Neural-network predictions for possibly hypothetical materials (not calculations):

formula	space group	system	functional	result
ordered Mg₀.₂Cd₀.₈Se	#160	-	ML-r2SCAN+rVV10	maximum phonon gap 69 cm-1
Mo₂ZnTbLa₂Na₃O₁₀	#14	-	ML-r2SCAN+U	AU 0.41
SnThCu₂S₄	#38	-	ML-r2SCAN+rVV10	cohesive energy (E_coh) 4.83 eV/atom
AuIn₂ZnCa₁₂	#12	-	ML-r2SCAN meta-GGA	bandgap calculated with spin–orbit coupling (SOC) 0.00 eV
Li₂K₃IO₆	#12	-	ML-r2SCAN meta-GGA	hole DOS effective mass 10.8 m₀
molybdenum oxytribromide (MoOBr₃)	#113	-	ML-HSE06 hybrid DFT	E(lowest non-FM order) − E(FM) -5 meV per magnetic atom
Ga₃Cr	#139	neutral Ga monovacancy, at the Ga-rich extreme	ML-r2SCAN meta-GGA	formation energy of the unrelaxed defect 0.85 eV
Pd₅AgFe₂₄Cr₁₂Y₅	#1	-	ML-r2SCAN meta-GGA	imaginary dielectric function ε2 (interband only) at 1.5 eV 30.8